A fitted model's guesses for materials that may not exist:

compound	theory	remark	n-type SBH [eV]
ReB2/SiGe(100) metal-semiconductor junction	ML-r2SCAN with HSE06 band edges	this method failed a lab check	0.66
MgLa on SiGe(001)	ML-r2SCAN with HSE06 band edges	this method failed a lab check	0.34
Zr5Pb3/SiGe(110) metal-semiconductor junction	ML-r2SCAN with HSE06 band edges	this method failed a lab check	0.56
Zr3Au/ZnO(000-1) metal-semiconductor junction	ML-r2SCAN with HSE06 band edges	this method failed a lab check	-0.08
TaRh3/β-Ga2O3(100) metal-semiconductor junction	ML-r2SCAN with HSE06 band edges	this method failed a lab check	0.60
Y5Si3/GaN(000-1) metal-semiconductor junction	ML-r2SCAN with HSE06 band edges	this method failed a lab check	0.75
AuGa2/6H-SiC(000-1) metal-semiconductor junction	ML-r2SCAN with HSE06 band edges	this method failed a lab check	2.12
RuB2/GaN(10-10) metal-semiconductor junction	ML-r2SCAN with HSE06 band edges	this method failed a lab check	0.63
CoSi2 on F-terminated diamond(111)	ML-r2SCAN with HSE06 band edges	this method failed a lab check	1.04
PtSn4/3C-SiC(100) metal-semiconductor junction	ML-r2SCAN with HSE06 band edges	this method failed a lab check	0.55
Zr2Rh on AlN(0001)	ML-r2SCAN with HSE06 band edges	this method failed a lab check	2.92
Ta2Co/diamond(111) metal-semiconductor junction	ML-r2SCAN with HSE06 band edges	this method failed a lab check	4.11
TaRu/Si(100) metal-semiconductor junction, with segregated Zn	ML-r2SCAN with HSE06 band edges	this method failed a lab check	0.56
Rh2Sb/CdZnTe2(001) metal-semiconductor junction	ML-r2SCAN with HSE06 band edges	this method failed a lab check	0.83
LaB6/Ga2AsP(001) metal-semiconductor junction	ML-r2SCAN with HSE06 band edges	this method failed a lab check	0.90
Zr3Ir on AlN(000-1)	ML-r2SCAN with HSE06 band edges	this method failed a lab check	1.54
Y2C/AlGaN2(000-1) metal-semiconductor junction	ML-r2SCAN with HSE06 band edges	this method failed a lab check	1.56
PdBi2 on GaN(000-1)	ML-r2SCAN with HSE06 band edges	this method failed a lab check	1.90
YC2 on H-terminated diamond(001)	ML-r2SCAN with HSE06 band edges	this method failed a lab check	3.96
PtSi/GaN(000-1) metal-semiconductor junction	ML-r2SCAN with HSE06 band edges	this method failed a lab check	0.70
RuB2 on Si(110), with segregated Pt	ML-r2SCAN with HSE06 band edges	this method failed a lab check	0.69
AuCu3/H-terminated diamond(111) metal-semiconductor junction	ML-r2SCAN with HSE06 band edges	this method failed a lab check	4.79
ScPd2Ga/CdSe(0001) metal-semiconductor junction	ML-r2SCAN with HSE06 band edges	this method failed a lab check	-0.46
ScPt on ZnO(0001)	ML-r2SCAN with HSE06 band edges	this method failed a lab check	-0.63